Surrogate-model predictions

| formula | theory | remark | W_sep [J m-2] |
|---|---|---|---|
| tetragonal TiAl (101) deposited on wurtzite-derived Mg2PN3 (100) | ML-predicted r²SCAN+rVV10 | this method failed a lab check: work of separation | 1.52 |
| tetragonal SrGa4 (112) deposited on B2 LiTl (110) | ML-predicted r²SCAN+rVV10 | - | 1.14 |
| tetragonal WB (001) deposited on zircon-type ThSiO4 (110) | ML-predicted r²SCAN+rVV10 | this method failed a lab check: work of separation | 1.11 |
| rhombohedral PdCoO2 (01-12) deposited on cubic TiNiSn (100) | ML-predicted r²SCAN+rVV10 | this method failed a lab check: work of separation | 2.82 |
| I4/mcm AgAuF4(110) on Cc Ga2Se3(010) | ML-predicted r²SCAN+rVV10 | - | 0.79 |
| tetragonal BaTiO3 (110) deposited on cubic CsCl (110) | ML-predicted r²SCAN+rVV10 | - | 0.76 |
| Sc (0001) bonded to LiF (001) (rock salt structure) | ML-predicted r²SCAN+rVV10 | this method failed a lab check: a work of adhesion's change between two substrates | 0.59 |
| Ce(111) on LiGaO2(010) (β-NaFeO2 structure) | ML-predicted r²SCAN+rVV10 | this method failed a lab check: a work of adhesion's change between two substrates | 2.24 |
| 1T-PtTe2 (0001) deposited on face-centered cubic Al (110) | ML-predicted r²SCAN+rVV10 | - | 0.79 |
| monoclinic TiO (20-1) deposited on tetragonal LaOBr (001) | ML-predicted r²SCAN+rVV10 | this method failed a lab check: work of separation | 0.63 |
| L12-ordered CuAu3 (111) deposited on hexagonal BeO (0001)B | ML-predicted r²SCAN+rVV10 | this method failed a lab check: work of separation | 0.83 |
| hexagonal Nb3Te4 (10-10) deposited on A15 W (100) | ML-predicted r²SCAN+rVV10 | - | 2.74 |
| bcc Cs (110) deposited on tetragonal Pd4S (001) | ML-predicted r²SCAN+rVV10 | - | 1.38 |
| P63/mmc MnTe(0001) on P-3m1 Nd2O2S(0001) | ML-predicted r²SCAN+rVV10 | - | 0.44 |
| Cu3Au-type VIr3 (100) deposited on tetragonal HfH2 (101) | ML-predicted r²SCAN+rVV10 | - | 4.39 |
| Im-3m K(111) on R-3m YOF(01-12) | ML-predicted r²SCAN+rVV10 | this method failed a lab check: work of separation | 0.52 |
| body-centered cubic Mo (110) deposited on hexagonal Dy (10-11) | ML-predicted r²SCAN+rVV10 | - | 3.36 |
| tetragonal CuAl2 (101) deposited on hexagonal NiSb (10-10) | ML-predicted r²SCAN+rVV10 | - | 1.74 |
| tetragonal ZnCN2 (110) deposited on hexagonal WS2 (0001) | ML-predicted r²SCAN+rVV10 | - | 0.29 |
| cubic LaCd (110) deposited on rhombohedral SrCN2 (01-12) | ML-predicted r²SCAN+rVV10 | this method failed a lab check: work of separation | 1.18 |
| TiSi2 (010) (Fddd) deposited on AlB2-type ThNi2 (10-10) | ML-predicted r²SCAN+rVV10 | - | 4.74 |
| tetragonal CuAu (001) deposited on hexagonal CdS (10-10) | ML-predicted r²SCAN+rVV10 | this method failed a lab check: work of separation | 1.56 |
| orthorhombic Ag2SiO3 (010) deposited on monoclinic MgWO4 (010) | ML-predicted r²SCAN+rVV10 | - | 0.81 |
| hexagonal WC (10-10) deposited on hexagonal close-packed Lu (0001) | ML-predicted r²SCAN+rVV10 | - | 4.6 |
| rhombohedral Al2O3 (01-12) deposited on orthorhombic YAlO3 (001) | ML-predicted r²SCAN+rVV10 | - | 1.81 |
| hexagonal YCu5 (0001) deposited on body-centered cubic Ra (110) | ML-predicted r²SCAN+rVV10 | - | 1.65 |
| orthorhombic WTe2 (001) deposited on zircon-type CaCrO4 (110) | ML-predicted r²SCAN+rVV10 | this method failed a lab check: work of separation | 0.25 |
| cubic CuI (100) deposited on cubic GaSb (100) | ML-predicted r²SCAN+rVV10 | - | 0.68 |
| Ru (0001) bonded to YB2 (10−11) (aluminium diboride structure) | ML-predicted r²SCAN+rVV10 | this method has passed no lab check, and failed one on pairs that react | 3.93 |
| tetragonal Ni2B (110) deposited on tetragonal NdOBr (001) | ML-predicted r²SCAN+rVV10 | this method failed a lab check: work of separation | 0.52 |
| tetragonal Ta2Si (112) deposited on body-centered tetragonal Pa (101) | ML-predicted r²SCAN+rVV10 | - | 4.12 |
| hexagonal SrAgP (0001) deposited on orthorhombic La3TaO7 (110) | ML-predicted r²SCAN+rVV10 | - | 2.1 |